Surrogate-model predictions

- Pnma Nb₂C(100)/Immm V₃B₄(001) junction: surrogate r2SCAN+rVV10 work of separation 4.8 J m⁻²